an ML model of a dielectric-dependent hybrid + SOC predicts that the BaSnO3/Pb0.5Ca0.5HfO3 heterojunction, (001) orientation, at the in-plane lattice constant of BaHf0.5Sn0.5O3 (remark: this method failed a lab check) has a hole barrier from BaSnO3 into Ca0.5Pb0.5HfO3 of -1.35 eV. an ML model of a dielectric-dependent hybrid + SOC gives KNb0.5Sb0.5O3/NaNbO3 on SrTiO3(001) (remark: this method failed a lab check) a hole barrier from KNb0.5Sb0.5O3 into NaNbO3 of -0.35 eV. an ML model of a dielectric-dependent hybrid + SOC gives the β-AlGaO3/β-In0.25Al0.75GaO3 heterojunction, (010) orientation, at the in-plane lattice constant of β-Al0.5Ga1.5O3 (remark: this method failed a lab check) a hole barrier from β-AlGaO3 into β-Al0.75In0.25GaO3 of -0.04 eV. an ML model of a dielectric-dependent hybrid + SOC predicts that the β-Al1.25In0.25Ga0.5O3/β-Al0.25In0.5Ga1.25O3 heterojunction, (001) orientation, at the in-plane lattice constant of β-Al0.75In0.25GaO3 (remark: this method failed a lab check) has a hole barrier from β-Al1.25In0.25Ga0.5O3 into β-Al0.25In0.5Ga1.25O3 of -0.42 eV. an ML model of a dielectric-dependent hybrid + SOC gives β-Al0.25Ga1.75O3/β-Al1.25In0.25Ga0.5O3 on β-Al1.25Ga0.75O3(001) (remark: this method failed a lab check) a hole barrier from β-Al0.25Ga1.75O3 into β-Al1.25In0.25Ga0.5O3 of 0.16 eV. an ML model of a dielectric-dependent hybrid + SOC gives the LaSc0.75Ga0.25O3/YInO3 heterojunction, (001) orientation, at the in-plane lattice constant of PrScO3 (remark: this method failed a lab check) a hole barrier from LaGa0.25Sc0.75O3 into YInO3 of -0.17 eV. an ML model of a dielectric-dependent hybrid + SOC gives the Sr0.5Ba0.5HfO3/BaTiO3 heterojunction, (001) orientation, at the in-plane lattice constant of K0.5Ag0.5NbO3 (remark: this method failed a lab check) a hole barrier from Ba0.5Sr0.5HfO3 into BaTiO3 of -0.75 eV. an ML model of a dielectric-dependent hybrid + SOC predicts that the Pb0.5Ca0.5HfO3/SrZrO3 heterojunction, (001) orientation, at the in-plane lattice constant of Ba0.5Sr0.5Hf0.25Sn0.75O3 (remark: this method failed a lab check) has a hole barrier from Ca0.5Pb0.5HfO3 into SrZrO3 of 1.44 eV.